Values estimated by a neural network for materials that may not exist (not calculations)

Task: estimate the ML-HSE06 result for RbCeHgTe$_{3}$ (Cmcm).
Answer: predicted bandgap 1.89 eV

Task: estimate the ML-HSE06 result for La$_{5}$InSn$_{2}$ (P3m1).
Answer: predicted bandgap 0.00 eV

Q: What does ML-HSE06 give for CaPb$_{2}$Br$_{6}$ (R$\bar{3}$m)?
A: The predicted bandgap is 3.69 eV.

Task: estimate the ML-HSE06 result for Rb$_{3}$NaBe$_{2}$H$_{8}$ (P4).
Answer: predicted bandgap 5.54 eV